{"compound": "BiCaS2F", "space_group": "P21/m, #11", "method": "ML-HSE", "predicted VBM–CBM gap [eV]": 1.80}
{"compound": "SmRh2GaGe", "space_group": "I4mm", "method": "ML-HSE", "remark": "4f levels left out", "predicted VBM–CBM gap [eV]": 0.00}
{"compound": "Y4C3", "space_group": "I-43d, #220", "method": "ML-GW (G0W0 from r2SCAN)", "predicted VBM–CBM gap [eV]": 1.06}
{"compound": "TcReSe2S2", "space_group": "P-62m, #189", "method": "ML-HSE", "predicted VBM–CBM gap [eV]": 1.18}
{"compound": "PbCdAs", "space_group": "P63mc, #186", "method": "ML-HSE", "predicted VBM–CBM gap [eV]": 0.00}
{"compound": "NbAlCl8", "space_group": "Cmcm, #63", "method": "ML-HSE", "predicted VBM–CBM gap [eV]": 3.26}
{"compound": "CuY6S5", "space_group": "C2/m, #12", "method": "ML-HSE06 with spin-orbit coupling", "predicted VBM–CBM gap [eV]": 0.00}
{"compound": "Mg2V2O7", "space_group": "P-1", "method": "ML-GW (G0W0 from r2SCAN)", "predicted VBM–CBM gap [eV]": 5.05}
{"compound": "CoAs4N2H4I2", "space_group": "Cmmm", "method": "ML-HSE", "predicted VBM–CBM gap [eV]": 1.61}
{"compound": "MnBaMgF6", "space_group": "P-31c, #163", "method": "ML-HSE", "predicted VBM–CBM gap [eV]": 5.37}
{"compound": "SnBiGa2Se2", "space_group": "R-3m, #166", "method": "ML-GW (G0W0 from r2SCAN)", "predicted VBM–CBM gap [eV]": 0.46}
{"compound": "InKSe2", "space_group": "R-3m, #166", "method": "ML-GW (G0W0 from r2SCAN)", "predicted VBM–CBM gap [eV]": 2.51}